ML estimates for materials that may not exist (not simulated directly):

Compound  Space group  Theory  Result
cubic Yb$_4$ScPd$_3$RuRh$_3$  #195  ML-r2SCAN  binding energy per atom relative to free atoms (SOC included) 4.60 eV per atom
trigonal Y$_2$RuIr$_3$As$_4$  #147  ML-r2SCAN  elastic stiffness C11 234 GPa
tetragonal Cs$_4$Ru$_2$OCl$_{10}$  #139  ML-r2SCAN+rVV10 shifted to the HSE06 gap  ideal solar conversion efficiency of a 0.5 micron thick PV cell without phonon-assisted absorption 23.1 %
film of cubic ScS(100) on rock-salt CdO(100)  -  ML-r2SCAN+rVV10  d$_{min}$ (film–substrate) 1.96 Å